## ScInO3 [I4/mmm], O migration by the vacancy mechanism, charge: -2, path: the easiest
ML-r2SCAN on a learned potential's paths results
migration barrier: 0.7 eV